# Values estimated by a neural network for real and hypothetical materials (not calculations)

[ML-r2SCAN+U] monoclinic AgCuFeF₆ (space group No. 15), at 300 kelvin: lattice thermal conductivity κ_l in the absence of isotopic disorder = 1.20 W m-1 K-1
[ML-r2SCAN+rVV10] triclinic Al₃AsP₂Se₉O₃ (space group No. 1), at 300 kelvin: lattice thermal conductivity κ_l in the absence of isotopic disorder = 1.88 W m-1 K-1
[ML-r2SCAN] hexagonal CaZnGeO₄ (space group No. 173), at 300 kelvin: lattice thermal conductivity κ_l in the absence of isotopic disorder = 1.82 W m-1 K-1
[ML-r2SCAN] trigonal CaGaSnCl (space group No. 156), at 300 kelvin: lattice thermal conductivity κ_l in the absence of isotopic disorder = 2.04 W m-1 K-1
[ML-r2SCAN] triclinic magnesium tetraphosphide (space group No. 2), at 300 kelvin: lattice thermal conductivity κ_l in the absence of isotopic disorder = 7.9 W m-1 K-1
[ML-r2SCAN] rhombohedral Bi₆UO₁₂ (space group No. 148): isotopically pure average lattice thermal conductivity at 300 K (r2SCAN, BTE) = 2.07 W m-1 K-1
[ML-r2SCAN] triclinic Na₂CaTa₂O₇ (space group No. 2), at 300 kelvin: lattice thermal conductivity κ_l in the absence of isotopic disorder = 2.65 W m-1 K-1
[ML-r2SCAN+U] hexagonal K₆MnO₄ (space group No. 186), at 300 kelvin: lattice thermal conductivity κ_l in the absence of isotopic disorder = 1.37 W m-1 K-1
[ML-r2SCAN] K2LiAlH6 (space group R-3m), at 300 K: lattice thermal conductivity κ_l in the absence of isotopic disorder = 5.1 W m-1 K-1
[ML-r2SCAN] Ra2Al2SnO7 (space group P21), at 300 K: lattice thermal conductivity κ_l in the absence of isotopic disorder = 2.74 W m-1 K-1
[ML-r2SCAN+rVV10] SiNF (space group Pmn21), at 300 K: lattice thermal conductivity κ_l in the absence of isotopic disorder = 38 W m-1 K-1
[ML-r2SCAN+U] orthorhombic InFeBiBO₆ (space group No. 62), at 300 kelvin: lattice thermal conductivity κ_l in the absence of isotopic disorder = 3.5 W m-1 K-1